Surrogate-model predictions

We ran surrogate r2SCAN+rVV10 on the HoTe(100) (Fm$\bar{3}$m)/MgCl$_2$(0001) (P$\bar{3}$m1) interface (remark: this method failed a lab check: work of separation) and found that its separation work is 0.3 J m⁻². When Mg(0001)/diamond-structured C(110) is calculated with surrogate r2SCAN+rVV10 (remark: this method failed its lab check), the ideal work of separation (W$_{sep}$) is 2.9 J m⁻². We ran surrogate r2SCAN+rVV10 on the NbRh$_3$(100) (Pm$\bar{3}$m)/Bi$_2$GeO$_5$(100) (Cmc2$_1$) interface (remark: this method failed a lab check: work of separation) and found that its separation work is 3 J m⁻². We ran surrogate r2SCAN+rVV10 on P4/mbm Nb3Si2(100) on Pbam Ca2SnO4(010) (remark: this method failed a lab check: work of separation) and found that its separation work is 2.7 J m⁻².